Estimates only: a machine-learned model predicted what each named method would give, and no value below is a calculation or measurement. Some random noise has been added.

What does ML-predicted r²SCAN+rVV10 give for the relaxed adhesion energy (work per area to split the interface, minimized over which surface keeps the impurity) of a layer of K(110) on a substrate of YB6(111) with S at a dose of 1.2e15 cm^-2 sandwiched between them (remark: this method has passed no lab check, and failed one on pairs that react)? 1.0 J/m².
With exchange and correlation described by ML-predicted HSE06, the neutral-interstitial binding energy for the vacancy-dopant cluster SeV in diamond-cubic Ge (Fd-3m) after capturing the S_i defect is about 3.3 eV.
Based on ML-predicted r2SCAN, the relaxed separation work for a layer of Sn(100) on a substrate of HfSi(210) with 3.8 atoms/nm² of H sandwiched between them (remark: not checked against measurements) is estimated at 1.1 J/m².
System: the Ir(111)/ZnGa2O4(001) interface with 2.9 S atoms per square nanometre (remark: not checked against measurements); functional: ML-predicted r2SCAN; relaxed work of separation: about 0.1 J/m².
ML-predicted r2SCAN solute segregation energy (energy with the dopant at its preferred interface site less that with it in the semiconductor) for an interface between HfGe (FeB type) and Si(111) containing a substitutional Ga atom (remark: an idealized interface): -1.2 eV.
The relaxed film-substrate work of separation that ML-predicted r²SCAN+rVV10 assigns to Ru(0001) on MoO2(100) with Si at 2/3 monolayer coverage where the two meet (remark: this method has passed no lab check, and failed one on pairs that react) is about 2.6 J/m².
As for Fe_{Si}-S_{Ge} in zinc-blende Si0.5Ge0.5 (F-43m, cubic, an ordered alloy), the pairing energy (positive = bound) for neutral pair from neutral constituents with ML-predicted HSE06 comes out at 2.6 eV.
ML-predicted HSE06 | a vacancy with one Sn and one Al on neighbouring lattice sites in Ge (remark: all defects neutral) | total binding energy | 1.4 eV
